Estimates, from a fitted model

For each compound: ML-estimated band gap [electron volts]; ML-estimated highest phonon frequency [cm⁻¹]; ML-estimated bulk modulus [GPa]
Ba5STe0.6Se3.4 is 3.11, 193, 41
Ge0.4Ti0.6O2 is 3.21, 853, 200
Ni0.92Fe0.08O is 3.70, 495, 190
BeCuS2O8 is 3.43, 1373, 41
Ca5Ga4Se10 is 2.30, 310, 40
Ba0.97Sr0.03CeN2 is 1.60, 603, 90
Cd3Tl5TeBr15 is 2.60, 194, 19
CrF0.1Cl2.9 (C2/m) is 2.26, 423, 23
InSr2SbTe5 is 1.18, 185, 33
HgRh0.8Cr1.2S4 is 1.09, 393, 90
RbGeBiSe4 is 1.44, 283, 18
InAs0.99P0.01S4 is 2.76, 435, 21
Na0.1Mg0.9Ga0.6Ge1.4Sb3 is 0.70, 283, 50
Ca2SrO3 is 6.29, 418, 100
In2Te2.5Se0.5 is 1.07, 204, 24
CrNiBa2O6 is 1.20, 776, 110
Cd0.85S0.83Al0.15P0.17 is 2.21, 444, 59
Sn3TlK3Se8 is 1.83, 254, 17
Bi2Mn2Eu is 0.16, 184, 35
Tm0.12Bi1.88Te3 is 0.22, 142, 36
NiC2O2N2 is 3.43, 2447, 38
Pb0.9Ag0.1Se is 0.39, 119, 49
Zn6Al3P7 is 1.69, 420, 78
Cd0.34Zn0.66Se is 2.25, 225, 60
Rb2.25K0.75Cu20Te13 is 0.65, 207, 44
CsAsS2 (Fm-3m) is 2.57, 387, 13
EuMg2GeCd9S14 is 2.49, 372, 56
PtSe3 is 0.86, 235, 48
AgSbPbSe3 is 0.76, 184, 40
Cu6N0.05P0.95S5Cl is 2.17, 545, 73
CsSn1.98Pd0.02Br5 is 3.18, 180, 13
CoGd0.5Ho0.5O3 is 1.51, 690, 190